CuGaS2 in P3m1 by ML-DFT-HSE06 => predicted band gap 0.62 eV
bismuth oxytelluride(001) surface in #139, from the bulk band edges by ML-DFT-r2SCAN => ionization potential 4.99 eV